Formula	Space group	Case	Functional	Remark	Defect formation energy with E<sub>F</sub> halfway between the VBM and CBM [eV]
CuP<sub>2</sub>Se	Pbca	vacant selenium site, in the growth that favours it most	ML-r²SCAN+rVV10 with HSE06 band edges	further charges may be stable	1.35